Within ML-r2SCAN, triclinic Sn2Cu6Al7Ba (P1, triclinic) is found to have a position of the lowest plasmon resonance of 13 eV. tetragonal Gd3CaAs (I4mm, tetragonal) was studied in ML-r2SCAN, where its position of the lowest plasmon resonance equals 12 eV.